Neural-network predictions for materials that may not exist:

| Formula | Symmetry | Functional | Ratio of absorption cross-section to particle volume for a small sphere suspended in water at wavelengths of 700 to 1350 nm [μm²/μm³] |
|---|---|---|---|
| Sc-Ru-Mg compound Sc5Ru6Mg | Immm | ML-r2SCAN | 5.40 |
| Sc-Au-Pt compound Sc4AuPt5 | P4/mmm | ML-r2SCAN | 5.75 |
| Ta2IrPd4Pt5Rh2 | C2/m | ML-r2SCAN | 3.08 |
| Mg-Ti-Ta compound MgTiTa | P4/nmm | ML-r2SCAN | 3.84 |
| Zr-Zn compound ZrZn4 | Imma | ML-r2SCAN | 5.44 |
| Sc-Co-Ga compound Sc3Co2Ga9 | Immm | ML-r2SCAN | 3.61 |
| zirconium iron cobalt germanide Zr16FeCo7Ge16 | C2/m | ML-r2SCAN | 4.68 |
| Hf-Ti-Cu compound HfTi2Cu4 | C2/m | ML-r2SCAN | 4.68 |